crystal  space group  system  theory  result
Zr3HfCa4S12  R3  -  ML-GW (G0W0@r2SCAN)  predicted E_g 3.17 eV
Ga2InScO6  P-3m1  -  ML-DFT-r2SCAN  r2SCAN-calculated ε_inf 4.10
Ca3SrNa16O12  Cc  -  ML-DD-r2SCANH with spin-orbit coupling  predicted E_g 5.07 eV
NaAuO2  P21/m  neutral O vacancy, O-rich  ML-r2SCAN+rVV10  formation energy 2.19 eV